Output of a DFT surrogate for real and hypothetical materials (not simulated directly).

cubic YMgCuZn (F-43m) / ML-DFT (r2SCAN) / universal elastic anisotropy (A_U) 0.202
NaMgSb (P4/nmm) / ML-DFT (r2SCAN) / polaron-renormalized hole effective mass 0.84 mₑ
triclinic RaAuF5 (P-1) / ML-r²SCAN with spin–orbit coupling / r2SCAN gap with SOC 2.68 eV
cubic Cs2Te (dicesium telluride) (Fm-3m), (210)-oriented surface / ML-r²SCAN+rVV10 / predicted energy gap at the surface 1.97 eV
orthorhombic Sr2SiTe2S2 (Ama2) / ML-r²SCAN+rVV10 / average volume per atom 29.4 Å³ per atom
monoclinic SrP2O6 (strontium metaphosphate) (P21) / ML-r²SCAN+U / 12 component of the elastic stiffness tensor in Voigt notation 33 GPa
tetragonal Fe2Ni3Zn (P4/mmm) / ML-DFT (r2SCAN) / Young's modulus of elasticity 208 GPa
trigonal CsInUCl6 (P-31c) / ML-r²SCAN+U shifted to the HSE06 gap / absorption coefficient at 589 nm from direct transitions 0.0 per μm
triclinic C40H24F4N2O8Np2 (P-1) / ML-r²SCAN+rVV10 / average acoustic velocity 1.82 km s⁻¹
CuMgCoO4 (Imma), at 300 K / ML-r²SCAN+U / phonon thermal diffusivity D_ph 13.8 mm²/s
orthorhombic CsAuTe (Cmcm) / ML-r²SCAN+rVV10 / energy of the next conduction band above the lowest one 0.29 eV
Bi(01-12) (R-3m)/SnSe2(0001) (P-3m1) / ML-r²SCAN+rVV10 / shortest distance across the interface 3.33 Å
Na2AuSb (Cmcm), La on Au's site / ML-hybrid DFT (HSE06) (remark: further charges may be stable) / transition level ε(+/0) measured down from the CBM 0.16 eV
BiAl2Se4 (P4/nnc), Tl on Se's site, in the growth that favours it most / ML-r²SCAN+rVV10 with HSE06 band edges (remark: further charges may be stable) / formation energy (charge 0, Fermi level at VBM) 2.11 eV
monoclinic Nb32Fe5Si8Ru35 (C2/m) / ML-DFT (r2SCAN) / largest principal value of ω_p 3.00 eV
La3NiSnS7 (P1) / ML-DFT (r2SCAN) / Debye temperature θ_D 260 K